Estimates, from a fitted model

ML-estimated total thermal conductivity [W/(m K)]
Na2IrTeO6, 3.7
Co0.88Tl0.1GaTe2, 2.2
Bi4B4H5, 8
Ba3Fe3S7, 1.5
SbF5, 2.6
Zr3As7Pd, 4.9
NbNiSb2 [Pnma, orthorhombic], 12
Ba2RuS4, 0.9
Sc3AsS3, 3.2
Dy4AlSbS9 [Aea2, orthorhombic], 0.77
Cd0.65Mn0.35Te, 1.5
KFe(MoO4)2, 2.7
BaB2GeS6 [R3], 1.4
TlGdTe2, 0.9
Li0.45InCu0.35Ag0.15S2, 2.1
Yb3Fe5O12, 5.2
AgBiRb3S6V, 0.44
CdSiN2, 14
CuCo0.19Sn1.81S4, 1.3
Sr3Eu2F10, 2.4
Cu3NbS2.1Se1.9 [P-43m], 3.0
TaVS5, 2.3
Ga2TeSe4, 1.1
CrSnTe3, 1.2
AgC0.1Bi0.9SeO, 0.51
Er2C2O7, 2.4
MnSnS2, 1.2
Rb2Lu2InTe9, 0.62
CoBiS2, 1.8
In1.9Cu4.5Mo1.5Se6, 1.5
Zr0.64Ti0.36CoSb, 12
Ag3NbS3.56Se0.44, 0.64